Estimates from a network trained on simulations for materials that may not exist

[ML-r²SCAN+rVV10] ZnBeSe2 [P-4m2, tetragonal], (1 1 2) surface: surface energy σ = 0.6 J m⁻²
[ML-r2SCAN] CaDy2V2WO6 [Pnma, orthorhombic], (0 1 0) surface: surface energy σ = 1.4 J m⁻²
[ML-r2SCAN] B2PS [P-3m1, trigonal], (0001) surface: surface energy σ = 0.1 J m⁻²
[ML-r²SCAN+rVV10] Eu2TaSi6 [Fm-3m, cubic], (1 1 1) surface: surface energy σ = 1.3 J m⁻²
[ML-r2SCAN] Li6WN4 [P63mc, hexagonal], (21-30) surface: surface energy σ = 0.9 J m⁻²
[ML-r2SCAN] Sr3MgSi2O8 [C2/c, monoclinic], (1 0 2) surface: surface energy σ = 1.2 J m⁻²
[ML-r2SCAN] Ba3Ag2O2 [Pnma, orthorhombic], (1 0 0) surface: surface energy σ = 0.4 J m⁻²
[ML-r2SCAN] Ta4In3NiRu [C2/c], (001) surface: surface energy σ = 1.2 J m⁻²
[ML-r²SCAN+rVV10] RbAuPSe2S [P4/mmm], (112) surface: surface energy σ = 0.3 J m⁻²
[ML-r2SCAN] Mg5TeSe3S [P1, triclinic], (1 0 2) surface: surface energy σ = 0.5 J m⁻²
[ML-r2SCAN] CoTaRe [Imma, orthorhombic], (0 0 1) surface: surface energy σ = 3.2 J m⁻²
[ML-r2SCAN] Fe2AlN3 [C2/c, monoclinic], (1 3 -3) surface: surface energy σ = 1.6 J m⁻²
[ML-r2SCAN] Mo2Ag6Si [P-3m1, trigonal], (0001) surface: surface energy σ = 0.9 J m⁻²
[ML-r2SCAN] TiAg [Pm-3m, cubic], (2 1 1) surface: surface energy σ = 1.6 J m⁻²
[ML-r2SCAN] Ti8Fe2Co11Sn [P21/c, monoclinic], (1 1 -1) surface: surface energy σ = 2.5 J m⁻²
[ML-r²SCAN+U] LuBi7V24O72 [C2, monoclinic], (1 1 1) surface: surface energy σ = 0.5 J m⁻²